Surrogate-model predictions

Sr(10-10) [P6₃/mmc]/NbIr(101) [P4/mmm] stack; ML-r2SCAN+rVV10; work of interfacial separation: 2.07 J/m^2
Ce(111)/NbSi₂(0001) interface; ML-r2SCAN+rVV10 (remark: this method has passed no lab check, and failed one on pairs that react); work of separation (WoS): 3.1 J/m^2
Bi₂Te₂S(0001) [R-3m]/SrAgP(10-12) [P6₃/mmc] stack; ML-r2SCAN+rVV10; work of interfacial separation: 0.67 J/m^2
Pd₃Te₂(010) [Cmcm]/ZrGe₂(001) [Cmcm] stack; ML-r2SCAN+rVV10; work of interfacial separation: 2.37 J/m^2
Tm₂O₂S(0001) [P-3m1]/Bi₂Te₂Se(0001) [R-3m] stack; ML-r2SCAN+rVV10; work of interfacial separation: 0.31 J/m^2
Pt(111) [Fm-3m]/Co₂Si(100) [Pnma] stack; ML-r2SCAN+rVV10; work of interfacial separation: 4.32 J/m^2
Ni(100) [Fm-3m]/BiTaO₄(100) [Pnna] stack; ML-r2SCAN+rVV10 (remark: this method failed a lab check: work of separation); work of interfacial separation: 1.92 J/m^2
AuZn(110) [Pm-3m]/YCu₅(11-21) [P6/mmm] stack; ML-r2SCAN+rVV10; work of interfacial separation: 2.88 J/m^2
P42/mnm V8N(110) on Fm-3m Ag(100); ML-r2SCAN+rVV10; work of interfacial separation: 3.03 J/m^2
Fm-3m TaN(100) on P4/mbm Nb3Si2(100); ML-r2SCAN+rVV10; work of interfacial separation: 3.19 J/m^2
Pd₇Se₂(001) [P2₁/c]/Ca₂GeO₄(010) [Pnma] stack; ML-r2SCAN+rVV10 (remark: this method failed a lab check: work of separation); work of interfacial separation: 1.22 J/m^2
Cu₃Au(110) [Pm-3m]/Ti₂C(110) [Fd-3m] stack; ML-r2SCAN+rVV10; work of interfacial separation: 4.19 J/m^2
TiGe₂(001) [Fddd]/MnPt(110) [P4/mmm] stack; ML-r2SCAN+rVV10; work of interfacial separation: 3.2 J/m^2
R-3m PtTe(0001) on P-3m1 MgAl2C2(0001); ML-r2SCAN+rVV10 (remark: this method failed a lab check: work of separation); work of interfacial separation: 0.82 J/m^2
CoPt(100) [P4/mmm]/LuNbO₄(110) [C2/c] stack; ML-r2SCAN+rVV10 (remark: this method failed a lab check: work of separation); work of interfacial separation: 1.11 J/m^2
ThN(100) [Fm-3m]/Cu₂ZnGeS₄(001) [I-42m] stack; ML-r2SCAN+rVV10 (remark: this method failed a lab check: work of separation); work of interfacial separation: 1.94 J/m^2
Pm-3m Cu3Au(100) on I41/amd YSi2(001); ML-r2SCAN+rVV10; work of interfacial separation: 2.92 J/m^2
Im-3m W(110) on Pnnm OsP2(010); ML-r2SCAN+rVV10 (remark: this method failed a lab check: work of separation); work of interfacial separation: 4.52 J/m^2
ThSe(100) [Fm-3m]/BaTiO₃(010) [Amm2] stack; ML-r2SCAN+rVV10 (remark: this method failed a lab check: work of separation); work of interfacial separation: 1.52 J/m^2
ZnSe(110) [F-43m]/InGaO₃(0001) [P6₃/mmc] stack; ML-r2SCAN+rVV10; work of interfacial separation: 1.08 J/m^2
NbP(103) [I4₁md]/Co(10-10) [P6₃/mmc] stack; ML-r2SCAN+rVV10; work of interfacial separation: 3.38 J/m^2
B₁₃C₂(01-15) [R-3m]/CaSe(100) [Fm-3m] stack; ML-r2SCAN+rVV10 (remark: this method failed a lab check: work of separation); work of interfacial separation: 0.72 J/m^2
ZrMo₂(111) [Fd-3m]/PbTiO₃(100) [Pm-3m] stack; ML-r2SCAN+rVV10 (remark: this method failed a lab check: work of separation); work of interfacial separation: 2.89 J/m^2
HfIr₃(111) [Pm-3m]/Y₂C(0001) [R-3m] stack; ML-r2SCAN+rVV10; work of interfacial separation: 3.72 J/m^2